Approximate values: calculated results with some random noise added.

System: vacancy-mediated Co diffusion on the Ti sublattice in hcp titanium (P63/mmc) (remark: The search reached its limit of time before it had tried every likely hop, so a lower path is likelier than usual); functional: approximate r2SCAN; vacancy formation energy (Evf): about 2.33 eV.
At the approximate r2SCAN level, the vacancy formation energy (Evf) for vacancy-mediated Ge diffusion on the Mo sublattice in bcc molybdenum (Im-3m) is 2.94 eV.
We consider vacancy-mediated Ti diffusion on the Ni sublattice in fcc nickel (Fm-3m), for which the approximate r2SCAN vacancy formation energy (Evf) is about 1.6 eV.
Within the approximate r2SCAN approximation, the vacancy formation energy (Evf) for vacancy-mediated Ag diffusion on the Al sublattice in fcc aluminium (Fm-3m) takes the value about 0.80 eV.
Result for vacancy-mediated Nb diffusion on the Ru sublattice in hcp elemental ruthenium (P63/mmc), approximate r2SCAN level, vacancy formation energy (Evf): about 2.9 eV.
At the approximate r2SCAN level, the vacancy formation energy (Evf) for vacancy-mediated Si diffusion on the Rh sublattice in fcc elemental rhodium (Fm-3m) is 1.31 eV.
For vacancy-mediated Ta diffusion on the Nb sublattice in bcc columbium (Im-3m), the vacancy formation energy (Evf) expected from approximate r2SCAN is 3.24 eV.
The vacancy formation energy (Evf) for vacancy-mediated Si diffusion on the Nb sublattice in bcc columbium (Im-3m), according to approximate r2SCAN, is about 2.54 eV.
This section concerns Zr migration by the vacancy mechanism in Pt (Fm-3m, fcc, on Pt's site, paired with a vacancy of Pt), whose vacancy formation energy (Evf) in approximate r2SCAN is 0.39 eV.
The approximate r2SCAN data give the vacancy formation energy (Evf) for vacancy-mediated Si diffusion on the Al sublattice in fcc aluminium (Fm-3m) as about 1.13 eV.
This section concerns vacancy-mediated Pt diffusion on the Ag sublattice in fcc metallic silver (Fm-3m), whose vacancy formation energy (Evf) in approximate r2SCAN is about 0.8 eV.
For a system consisting of vacancy-mediated Co diffusion on the Cu sublattice in fcc copper (Fm-3m), the approximate r2SCAN vacancy formation energy (Evf) is about 1.24 eV.
Approximate r2SCAN puts the vacancy formation energy (Evf) for Co migration by the vacancy mechanism in Ru (P63/mmc, hcp, on Ru's site, paired with a vacancy of Ru) at about 2.98 eV.
Entry for vacancy-mediated Si diffusion on the Cu sublattice in fcc copper (Fm-3m): approximate r2SCAN vacancy formation energy (Evf) = about 1.4 eV.
This section concerns vacancy-mediated Pd diffusion on the Ni sublattice in fcc nickel (Fm-3m), whose vacancy formation energy (Evf) in approximate r2SCAN is about 2.0 eV.
Modelling vacancy-mediated Mg diffusion on the Ti sublattice in hcp titanium (P63/mmc) with approximate r2SCAN, one finds that the vacancy formation energy (Evf) is 2.65 eV.
